Machine-learning estimates, not calculations

α-Al2O3, Bi_i with charge +3 by ML-estimated r2SCAN => migration barrier 3.05 eV
Si2N2O (space group Cmc21), migration of interstitial Cr, orthorhombic, charge 0 by estimated HSE06 => activation energy for migration 0.39 eV